Output of a DFT surrogate for materials that may not exist.

ML-DFT (r2SCAN) run on Ru alloyed with Ti (T = 550 K) finished: free energy of grain boundary segregation = -0.28 eV